These calculated values have been blurred a little, so none is exact

Crystal & Case & Functional & ε(+/0) − Ev [eV] \\
\hline
gallium(III) nitride & nearest-neighbor Li_Ga–Ge_Ga pair & approximate HSE06 & 0.32 \\
c-boron nitride & nearest-neighbor Hᵢ–Mg_B pair & approximate HSE06 & 0.08 \\